A fitted model's guesses for possibly hypothetical materials (not first-principles results).

| formula | symmetry | functional | interband imaginary permittivity ε″ at 2 eV |
|---|---|---|---|
| WRe₃N | Pmm2 | ML-r2SCAN | 22.4 |
| Ca₃Ag₂Cl₇ | I4/mmm | ML-r2SCAN+rVV10 | 0.249 |
| CoRu₃Ga₄ | Im3̄m | ML-r2SCAN | 11.6 |
| Bi₈SiAs₄S₃ | R3̄m | ML-r2SCAN | 39.4 |
| CaPd₇Sb₂ | I4/mmm | ML-r2SCAN | 19.2 |
| Ba₂Zn₁₅Fe₂ | R3̄m | ML-r2SCAN | 28.2 |
| DyPtZn | Pnma | ML-r2SCAN | 14.7 |
| HfRhZnCu | Pmmm | ML-r2SCAN | 16.6 |
| CaPt5Ag2 | Immm | ML-r2SCAN | 19.3 |
| Zr₄BeZn₈CuPd₆ | C2/m | ML-r2SCAN | 17.8 |
| CuTi₆Sn | P4/mmm | ML-r2SCAN | 19.2 |
| ErCuSiRhC₃ | I4̄m2 | ML-r2SCAN | 12.9 |
| Hf₂MoNi | Fm3̄m | ML-r2SCAN | 19.0 |
| HfSiCuIn | F4̄3m | ML-r2SCAN | 21.3 |
| Cu₂SiTe₂S | Imm2 | ML-r2SCAN | 4.41 |
| RhIrZn₂ | Fm3̄m | ML-r2SCAN | 9.0 |
| La₅ZrN₆ | C2/m | ML-r2SCAN | 2.29 |
| La6IrGe2 | P-62m | ML-r2SCAN | 17.4 |
| Ta₈Ga₇SiNi₈ | P1̄ | ML-r2SCAN | 22.8 |
| Sc₄Zn₂Ga₅ | P2/m | ML-r2SCAN | 16.4 |
| EuRu₂ | Cmcm | ML-r2SCAN | 29.8 |
| BaSrCuP4Pd10Au | P1 | ML-r2SCAN | 15.0 |
| Sr2Au | Pnnm | ML-r2SCAN | 8.3 |
| SrAu2 | Fd-3m | ML-r2SCAN | 9.3 |